Machine-learning estimates, not calculations

{"compound": "A15 Cr3Si (110)/perovskite CaSnO3 (100)", "method": "ML-estimated r²SCAN+rVV10", "remark": "this method failed a lab check: work of separation", "ideal work of separation (W_sep) [J m-2]": 3.29}
{"compound": "α-ThSiO4 (110)/cubic PbSe (100)", "method": "ML-estimated r²SCAN+rVV10", "ideal work of separation (W_sep) [J m-2]": 0.59}
{"compound": "Cr (110) deposited on Zr-terminated SrZrO3 (010)", "method": "ML-estimated r²SCAN+rVV10", "remark": "this method failed a lab check: a work of adhesion's change between two substrates", "separation work [J m-2]": 1.74}
{"compound": "I4/mcm Fe2B(101) on P63/mmc Lu(10-10)", "method": "ML-estimated r²SCAN+rVV10", "ideal work of separation (W_sep) [J m-2]": 3.79}
{"compound": "orthorhombic PtGe2 (010)/B27-TiB (101)", "method": "ML-estimated r²SCAN+rVV10", "ideal work of separation (W_sep) [J m-2]": 3.58}
{"compound": "rhombohedral Bi4Se3 (0001)/orthorhombic Cu2GeTe3 (101)", "method": "ML-estimated r²SCAN+rVV10", "ideal work of separation (W_sep) [J m-2]": 0.48}
{"compound": "cubic ZrB12 (111)/cubic LaB6 (111)", "method": "ML-estimated r²SCAN+rVV10", "ideal work of separation (W_sep) [J m-2]": 3.68}
{"compound": "I4/m Hf5Te4(110) on I4/mcm Ba3SiO5(001)", "method": "ML-estimated r²SCAN+rVV10", "remark": "this method failed a lab check: work of separation", "ideal work of separation (W_sep) [J m-2]": 1.26}
{"compound": "La(001) on Ta2C(0001) (anti-CdI2 structure)", "method": "ML-estimated r²SCAN+rVV10", "remark": "this method has passed no lab check, and failed one on pairs that react", "separation work [J m-2]": 2.95}
{"compound": "Al (111) deposited on RhSi (001)", "method": "ML-estimated r²SCAN+rVV10", "remark": "this method has passed no lab check, and failed one on pairs that react", "separation work [J m-2]": 2.55}
{"compound": "trigonal Sc2C (0001)/rhombohedral Ba3Nb2O8 (0001)", "method": "ML-estimated r²SCAN+rVV10", "remark": "this method failed a lab check: work of separation", "ideal work of separation (W_sep) [J m-2]": 0.63}
{"compound": "tetragonal WSi2 (001)/D022 NbGa3 (001)", "method": "ML-estimated r²SCAN+rVV10", "ideal work of separation (W_sep) [J m-2]": 3.18}
{"compound": "fcc Ac (110)/rhombohedral Ba3As2O8 (01-12)", "method": "ML-estimated r²SCAN+rVV10", "remark": "this method failed a lab check: work of separation", "ideal work of separation (W_sep) [J m-2]": 1.14}
{"compound": "Pnma PdGe(011) on P63/mmc NbSe2(0001)", "method": "ML-estimated r²SCAN+rVV10", "ideal work of separation (W_sep) [J m-2]": 1.01}
{"compound": "cubic CeO2 (111)/α-Bi2Ti4O11 (201)", "method": "ML-estimated r²SCAN+rVV10", "ideal work of separation (W_sep) [J m-2]": 1.06}
{"compound": "hexagonal AlB2 (10-11)/hexagonal MoS2 (0001)", "method": "ML-estimated r²SCAN+rVV10", "remark": "this method failed a lab check: work of separation", "ideal work of separation (W_sep) [J m-2]": 0.46}
{"compound": "cubic FeSi (100)/cubic GaN (100)", "method": "ML-estimated r²SCAN+rVV10", "ideal work of separation (W_sep) [J m-2]": 4.39}
{"compound": "hexagonal Pd2Ge (10-10)/rock-salt HoS (100)", "method": "ML-estimated r²SCAN+rVV10", "ideal work of separation (W_sep) [J m-2]": 1.92}
{"compound": "I41/amd YSi2(103) on Pnnm CaCl2(010)", "method": "ML-estimated r²SCAN+rVV10", "remark": "this method failed a lab check: work of separation", "ideal work of separation (W_sep) [J m-2]": 0.49}
{"compound": "hexagonal Co (10-10)/hexagonal perovskite Ba5Nb4O15 (0001)", "method": "ML-estimated r²SCAN+rVV10", "remark": "this method failed a lab check: work of separation", "ideal work of separation (W_sep) [J m-2]": 0.7}
{"compound": "tetragonal V3B2 (201)/orthorhombic MgB7 (010)", "method": "ML-estimated r²SCAN+rVV10", "remark": "this method failed a lab check: work of separation", "ideal work of separation (W_sep) [J m-2]": 3.38}
{"compound": "tetragonal WSi2 (101)/orthorhombic Pd2B (110)", "method": "ML-estimated r²SCAN+rVV10", "ideal work of separation (W_sep) [J m-2]": 2.69}
{"compound": "AuCu3-type TmIn3 (100)/fcc Ni (111)", "method": "ML-estimated r²SCAN+rVV10", "ideal work of separation (W_sep) [J m-2]": 3.06}
{"compound": "R-3m PdCoO2(01-12) on Fm-3m CsF(100)", "method": "ML-estimated r²SCAN+rVV10", "remark": "this method failed a lab check: work of separation", "ideal work of separation (W_sep) [J m-2]": 0.53}